Machine-learning estimates, not calculations

[surrogate r2SCAN+rVV10] orthorhombic IrGe(011)/fcc Pt(111): work of separation per unit area = 3.21 J/m^2
[surrogate r2SCAN+rVV10] cubic ZrMo2(110)/cubic YZn(100): work of separation per unit area = 3.5 J/m^2
[surrogate r2SCAN+rVV10] fcc Cu(111)/tetragonal Nb3Si2(100): work of separation per unit area = 3.29 J/m^2
[surrogate r2SCAN+rVV10] tetragonal MnPd(001)/orthorhombic PdP2O6(010) (remark: this method failed a lab check: work of separation): work of separation per unit area = 1.39 J/m^2
[surrogate r2SCAN+rVV10] TiSi2(111) (C54 type) covered by Os(0001) (remark: this method has passed no lab check, and failed one on pairs that react): interface separation energy = 4.14 J/m^2
[surrogate r2SCAN+rVV10] trigonal La2O2Se(0001)/orthorhombic Sr2Si(100): work of separation per unit area = 0.55 J/m^2
[surrogate r2SCAN+rVV10] monoclinic CoGe(001)/cubic HfRu(100): work of separation per unit area = 4.76 J/m^2
[surrogate r2SCAN+rVV10] I4/mcm W2B(001) on I-42d ZnGeAs2(100) (remark: this method failed a lab check: work of separation): work of separation per unit area = 3.21 J/m^2